* AlSb0.875As0.125/Cd0.3125Mg0.6875S0.125Te0.875, strained to Hg0.3125Mg0.6875Te (001): ML-HSE06+SOC (remark: this method failed a lab check) valence band step from Cd0.3125Mg0.6875S0.125Te0.875 to AlAs0.125Sb0.875 1.00 eV
* C16H16Ag2F6N2O6S4 in P-1: ML-r2SCAN+rVV10 effective mass of holes 8.0 m_e
* (21-30) ErInO3 surface in P63cm: ML-DFT (r2SCAN) (remark: 4f levels left out) ionization energy 5.81 eV
* amorphous Si53Sc33Al9La5 oxynitride with 31% N: ML-DFT (r2SCAN) (remark: a learned potential made the glass) E_form -2.60 eV/atom
* RbSmZnTe3 in Cmcm: ML-r2SCAN+rVV10 compression modulus 22.0 GPa
* tetragonal CuAlS2(103)/orthorhombic Ca3AsN(100) stack: ML-r2SCAN+rVV10 with HSE06 band edges valence band step from Ca3AsN to CuAlS2 -1.51 eV
* Tl3Ga9O2Te13 in P-6: ML-DFT (r2SCAN) static k value 23.2
* cubic RuSi(110)/rhombohedral Al2O3(01-12), coincidence cell 3: ML-r2SCAN+rVV10 (remark: this method failed a lab check) interfacial work of separation 1.32 J m⁻²
* GaOI (2L): ML-r2SCAN+rVV10 (remark: this method failed a lab check) work of adhesion 0.232 J m⁻²
* Np4Si3Se in I4/mmm: ML-DFT (r2SCAN) compression modulus 73 GPa
* Ba2TeO5 in P21: ML-hybrid DFT (HSE06) optical dielectric constant 3.36
* (0001) Ba3Bi2Te2Se4 surface in R-3m, from the bulk band edges: ML-r2SCAN+rVV10 ionization energy 5.60 eV
* LuBi3O6 in P-1: ML-DFT (r2SCAN) (remark: without LO-TO splitting) highest phonon wavenumber at q = 0 (without LO–TO splitting) 639 cm⁻¹
* Np7Tl8CdCl45 in P2: ML-hybrid DFT (HSE06) predicted E_g 1.41 eV
* Br4RuCu3 in P4/mmm, interchange of one Cu atom and one Ru atom, charge: 0: ML-DFT (r2SCAN) formation energy of a close antisite pair 1.00 eV
* LaLuO3/K0.5Ag0.5Nb0.75Sb0.25O3, strained to SrZr0.75Ti0.25O3 (001): an ML model of a dielectric-dependent hybrid+SOC (remark: this method failed a lab check) conduction band step from LaLuO3 to K0.5Ag0.5Nb0.75Sb0.25O3 -3.88 eV
* PtV on amorphous Al2O3: ML-DFT (r2SCAN) (remark: a learned potential made the glass) W_sep (unrelaxed) 2.11 J m⁻²
* TiSn3O8 in Immm, Al substitutional on Ti: ML-hybrid DFT (HSE06) (remark: further charges may be stable) (0/−) charge transition level above the VBM 0.54 eV
* Zr(0001)/SnS monolayer: ML-r2SCAN+rVV10 with HSE06 band edges (remark: this method failed a lab check) electron injection barrier 1.06 eV
* orthorhombic ZrSi2(001)/rhombohedral CaCO3(10-14) interface: ML-r2SCAN+rVV10 with HSE06 band edges (remark: this method failed a lab check) electron injection barrier 3.10 eV
* Sr2Y15In12Sn13 in Fm-3m: ML-DFT (r2SCAN) compression modulus 58 GPa
* Cu2AlBS4 in I-4, Be substitutional on B, in the growth that favours it most: ML-r2SCAN with HSE06 band edges (remark: further charges may be stable) defect formation energy at mid-gap -0.39 eV
* (2 0 1) Sr2CoGaN surface in P4/mmm: an ML model of the study of adsorption in HSE06+D4 (starting from r2SCAN's structures) F* adsorption energy ΔE_ads (hybrid DFT, HSE06+D4) -2.67 eV
* Ba2Pd3P3 in Immm: ML-DFT (r2SCAN) resistivity ρ at 300 K 53 μΩ·cm
* HfS2 (2L): ML-r2SCAN+rVV10 (remark: this method failed a lab check) work of adhesion 0.273 J m⁻²
* (1 0 -1) LaBiAl2O6 surface in C2: ML-r2SCAN+D4 ionization energy 6.24 eV
* fluorite-type BaF2(110) with a Pb(111) overlayer: ML-r2SCAN+rVV10 with HSE06 band edges electron injection barrier 3.76 eV
* B-type pentoxide-type Nb2O5(110) with a Re(0001) overlayer: ML-r2SCAN+rVV10 with HSE06 band edges electron injection barrier 0.82 eV
* (1 1 1) MgMoO4 surface in P-1: ML-r2SCAN+U+rVV10 ionization energy 7.53 eV
* (0 1 1) Ir2Mg surface in Pnma: ML-BEEF-vdW, on RPBE's structures ΔE_ads of O* (DFT, BEEF-vdW) -0.52 eV
* cubic ErMg(100)/cubic RuSi(100): ML-r2SCAN+rVV10 (remark: this method failed a lab check) interfacial work of separation 3.76 J m⁻²
* glassy Si0.47Ta0.31Y0.22O1.02N0.68: ML-DFT (r2SCAN) (remark: a learned potential made the glass) predicted electronic band gap taking tail states into account 2.73 eV